Estimates for ideal, clean interfaces

Fm-3m Li2Te(111) on P-3m1 Pd3P2S8(0001) by surrogate r²SCAN+rVV10 → work of separation 0.16 J/m²
PbSe (100)/CdAs2O6 (10-10) by surrogate r²SCAN+rVV10 → work of separation 0.73 J/m²
Pb (001)/quartz-type SiO2 (0001) interface by surrogate r²SCAN+rVV10 (remark: this method failed a lab check: a work of adhesion's change between two substrates) → work of separation 0.27 J/m²
In(101) on Pd-ended PdCoO2(0001) (delafossite structure) by surrogate r²SCAN+rVV10 (remark: this method has passed no lab check, and failed one on pairs that react) → work of separation 3.59 J/m²
Cu2SnTe3 (010)/Ar (100) by surrogate r²SCAN+rVV10 (remark: this method failed a lab check: work of separation) → work of separation 0.15 J/m²
WP2 (010)/MnGa (001) by surrogate r²SCAN+rVV10 → work of separation 3.27 J/m²
Na3OCl (110)/TlI (001) by surrogate r²SCAN+rVV10 → work of separation 0.73 J/m²
TlF (001)/MgF2 (100) by surrogate r²SCAN+rVV10 → work of separation 0.24 J/m²
Li(110) on Ta-ended TaN(0001) (tungsten carbide structure) by surrogate r²SCAN+rVV10 (remark: this method has passed no lab check, and failed one on pairs that react) → work of separation 2.66 J/m²
I4/mmm Pt2Si(101) on R-3m Sr2NI(11-20) by surrogate r²SCAN+rVV10 (remark: this method failed a lab check: work of separation) → work of separation 1.36 J/m²
P212121 BaGeO3(001) on P63mc CdBr2(0001) by surrogate r²SCAN+rVV10 → work of separation 0.27 J/m²
Au (111)/GdGaO3 (110) by surrogate r²SCAN+rVV10 (remark: this method failed a lab check: work of separation) → work of separation 0.81 J/m²
CoSi (100)/AuBr (001) by surrogate r²SCAN+rVV10 (remark: this method failed a lab check: work of separation) → work of separation 0.68 J/m²
Fm-3m VH2(111) on Pnnm CuSe2(010) by surrogate r²SCAN+rVV10 → work of separation 0.99 J/m²
Sr3Ti2O7 (001)/ZnAl2Se4 (001) by surrogate r²SCAN+rVV10 → work of separation 1.23 J/m²
Fm-3m La(111) on P6/mmm NbAu2(11-20) by surrogate r²SCAN+rVV10 → work of separation 3.09 J/m²